Estimated by a model fitted to DFT

{"formula": "HfH2(112) [I4/mmm] grown on NbP(001) [I41md]", "xc": "ML-r²SCAN+rVV10", "work of separation (WoS) [J m⁻²]": 3.69}
{"formula": "Ba(110)/B-terminated AlB2(0001) (aluminium diboride structure) stack", "xc": "ML-r²SCAN+rVV10", "remark": "this method has passed no lab check, and failed one on pairs that react", "interfacial cleavage energy [J m⁻²]": 2.51}